Estimates, from a fitted model

Columns: ML-estimated compression modulus [GPa]; ML-estimated Debye temperature Θ_D [K]; ML-estimated heat of formation [eV/atom]
Rb3ZrCl7, 14, 170, -2.25
EuRbFe4Ge4, 59, 260, -0.29
EuOF (P21/c), 130, 360, -3.82
CsLaO4Si, 67, 330, -3.28
PtRh1.9Ir0.1 (Fm-3m), 270, 380, 0.00
Ni4Sb6.79Sn5.21, 80, 250, -0.22
cubic Ho2Zr2O7 (Fd-3m, No. 227), 170, 510, -3.84
V0.99W0.01, 160, 380, -0.05
FeAl(BO3)2, 200, 810, -2.63
Zr(SO3)2, 32, 320, -2.13
NdCd4La3O10, 120, 340, -2.65
Y0.8Sc0.2H2.9, 76, 550, -0.62
Nb0.4Mo0.6, 230, 390, -0.12
La6As, 32, 160, -0.47
CoBrO, 32, 220, -0.91
rhombohedral Ni0.996Al0.003Mg0.001CO3 (R-3c, No. 167), 130, 630, -1.49
Sc0.74Zr0.26F3.3, 72, 460, -4.18
Cu3FeO, 130, 300, -0.37
hexagonal Cr0.0323In0.5067Nb3Te4 (P6_3/m, No. 176), 74, 210, -0.52
Tl1.94Cd0.06Mn2O7, 210, 380, -1.45
Nb2Te2.82W0.18O11, 48, 320, -1.91
Ir0.9Re0.1, 350, 410, -0.07